{"formula": "Si0.93Mg0.07O1.6N0.22 glass", "xc": "ML-HSE", "remark": "a learned potential made the glass", "predicted gap with tail states [eV]": 5.1}